Machine-learning estimates for possibly hypothetical materials (not first-principles results)

K5Mg9ScAs6Ir2 [R3] by ML-r2SCAN shifted to the HSE06 gap + SOC => refractive index at 589 nm (across c) 3.14
K4TiCuMo4W2O22 [P-3] by ML-r2SCAN+U shifted to the HSE06 gap => refractive index at 589 nm (across c) 2.15